{"compound": "Rb5GdO4", "space_group": "Pmmn", "method": "ML-r²SCAN shifted to the HSE06 gap", "direct absorption coefficient at 589 nm [per μm]": 0}
{"compound": "Ni2PtAl3", "space_group": "P321", "method": "ML-r2SCAN meta-GGA", "r.m.s. Fermi speed [×10⁵ m/s]": 5.5}
{"compound": "NiZrO3", "space_group": "R-3c", "system": "T = 300 K", "method": "ML-r²SCAN+U", "κ_ph with boundary scattering for 100 nm grains [W/(m K)]": 6}
{"compound": "CaV2AsN4", "space_group": "C2", "method": "ML-r²SCAN+U shifted to the HSE06 gap", "long-wavelength birefringence": 0.7}